Machine-learning estimates, not calculations

Task: estimate the ML-estimated HSE06 result for a nearest-neighbor pair of an extra, interstitial Cu atom and interstitial Cu in monoclinic HfO2.
Answer: binding energy (positive if they attract) (between neutral defects) 1.31 eV

Q: What does ML-predicted HSE06 give for a complex of an extra, interstitial F atom and a Li interstitial in monoclinic Ga2O3?
A: The binding energy for F_i(-1) + Li_i(+1) → F_i–Li_i(0) is 0.9 eV.

Task: estimate the ML-estimated HSE06 result for Hf on the C site next to substitutional N on the Si sublattice in zinc-blende SiC.
Answer: binding energy (positive if they attract) (Hf_C(0) + N_Si(0) → Hf_C–N_Si(0)) 2.3 eV